## RbGaCr₂O₈ [C2/m]
ML-DFT-r2SCAN results
vibrational free energy at 50 K: 73.8 meV per atom